HfNiAs4 in P-6 was studied in ML-r2SCAN, where its ω_p equals 2.98 eV.
Within ML-r2SCAN+rVV10, KBaInP2 in Pbcm, No. 57 is found to have an electron effective mass of 0.30 m_e.
Rb3ScO3 in C2/m, No. 12 was studied in ML-r2SCAN, where its electron effective mass equals 0.51 m_e.
amorphous Ta51Si49 oxide was studied in an ML model of a learned potential, where its ρ_mass equals 4.55 g/cc.